# Predictions of a model fitted to DFT for known or invented materials

crystal  space group  system  method  remark  result
interface of GaAs<sub>0.625</sub>P<sub>0.375</sub> with AlAs<sub>0.9375</sub>P<sub>0.0625</sub> on a (001) Si<sub>0.75</sub>Ge<sub>0.25</sub> substrate  -  -  ML-HSE06 + SOC  this method failed a lab check  conduction band step from GaAs<sub>0.625</sub>P<sub>0.375</sub> to AlAs<sub>0.9375</sub>P<sub>0.0625</sub> -0.28 eV
melt-quenched amorphous In<sub>11</sub>Ge<sub>50</sub>Se<sub>39</sub> (at.%)  -  -  ML-r²SCAN+rVV10  a learned potential made the glass  tensile modulus 44.3 GPa
orthorhombic C<sub>12</sub>H<sub>13</sub>ClN<sub>2</sub>O  Pmn2<sub>1</sub>  -  ML-HSE06  -  estimated E<sub>g</sub> 4.02 eV
β-Al1.5Ga0.5O3/β-AlIn0.5Ga0.5O3 on β-Al0.5Ga1.5O3(001)  -  -  an ML model of a dielectric-dependent hybrid + SOC  this method failed a lab check  conduction band step from β-Al<sub>1.5</sub>Ga<sub>0.5</sub>O<sub>3</sub> to β-AlIn<sub>0.5</sub>Ga<sub>0.5</sub>O<sub>3</sub> -1.23 eV
tetragonal SrIn<sub>2</sub>NbN<sub>4</sub>F  I4/mcm  -  ML-r2SCAN  -  formation energy from the elements -1.05 eV atom⁻¹
interface of SrHf<sub>0.5</sub>Sn<sub>0.5</sub>O<sub>3</sub> with YScO<sub>3</sub> on a (001) SrTiO<sub>3</sub> substrate  -  -  an ML model of a dielectric-dependent hybrid + SOC  this method failed a lab check  conduction band step from SrHf<sub>0.5</sub>Sn<sub>0.5</sub>O<sub>3</sub> to YScO<sub>3</sub> 0.51 eV
triclinic Eu<sub>2</sub>Cu(SO<sub>4</sub>)<sub>2</sub>(WO<sub>3</sub>)<sub>2</sub>  P-1  -  ML-r2SCAN  -  shear modulus G 32.9 GPa
6H SiC(0001)A on Pmc21 AlGaN2(010) [wurtzite (10-10)]  -  -  ML-r²SCAN+rVV10  this method failed a lab check  work of separation 3.56 J m⁻²
rhombohedral KRhTe<sub>2</sub>  R-3m  -  ML-r²SCAN+rVV10  -  shear modulus G 26.8 GPa
monoclinic BiYF<sub>6</sub>  P2/c  300 K  ML-r2SCAN  -  κ<sub>lat</sub> without phonon-isotope scattering 1.77 W m-1 K-1
film of BeS (110) on VB (111)  -  -  ML-r²SCAN+rVV10  this method failed a lab check  work of separation 1.53 J m⁻²
melt-quenched amorphous (Nb<sub>2</sub>O<sub>5</sub>)<sub>0.509</sub>(Y<sub>2</sub>O<sub>3</sub>)<sub>0.309</sub>(SiO<sub>2</sub>)<sub>0.182</sub>  -  -  ML-r²SCAN+rVV10  a learned potential made the glass  tensile modulus 87 GPa